Estimates, from a fitted model

Each compound, then its ML-estimated Young's modulus [GPa]
CuLa is 39.8
Ce4HfNTi4 is 85
Ba2Mn3O9Zn is 139
B4Co2Ta is 443
Nb7.28Rh5.72 is 226
Ni0.94Ga0.06 (#194) is 209
P63/mmc V2CoC is 273
TeV0.5Fe0.5 is 63
Eu2N2S (#164) is 131
Co2InV is 199
Ni0.2Co0.8 is 220
Cu9Sb4 is 105
EuGa3 is 89
B7TiY3 is 348
BrCu6Ni12 is 170
MoV2 is 153
SO (sulfur monoxide) is 16.5
N2OTi2 is 241
V2P (divanadium phosphide) is 285
Ta0.3Nb0.7C0.98 is 486
Ti0.44Nb0.56C is 512
V2O2(Se2O5)(SeO3)2 is 53
Hf0.8V0.2N0.969 is 376
Ca2.5Fe1.5O0.86 is 62
P6Sn5 is 88
Ca2NiP3 is 112
Fe2S3 (ferric sulfide) is 95
HfNbO4TaZr is 262
V2F3 is 87
Ge2Li is 66
C19Ni11 is 229
Ti0.25Nb0.75C is 495